Estimates, from a fitted model

Table. ML-estimated volume per atom [Å³].
TaP₂O₇ 14.11
RbV4H2N3O4 12.22
Cs₃Ag₆Bi₃W₂Se₁₃ 29.2
BaHgTe₂ 35.7
GdAgPbO₄ 14.91
R3̄m KNdO₂ 17.65
Nb₄GeTe₄ 24.6
Mo₀.₉₉₉Na₀.₀₀₁S₂ 17.67
FeSn₂O₂(PO₄)₂ 12.29
K2Mg2Zn2Ge3O11 13.79
P2₁/c CdSb₈H₁₆C₄S₁₄N₂ 17.89
IrReC₃H₆O₃ 11.17
BaNa₂Cl₄ 26.8
K₃Al₃Ga₃BiO₁₂ 15.35
TeSF₄ 18.63
CsNbAs₂O₈ 17.05